monoclinic Nb3Cu7Br in No. 8 / ML-HSE06 / predicted electronic band gap 0.00 eV
monoclinic ordered Mg0.5Zn0.5BeSe1.5S0.5 in No. 6 / ML-HSE06 / predicted electronic band gap 3.78 eV
orthorhombic Sr5Ge2Po2 in No. 64 / ML-HSE06 / predicted electronic band gap 1.32 eV
monoclinic Zn2Ta2O7 in No. 12 / ML-HSE06 / predicted electronic band gap 5.17 eV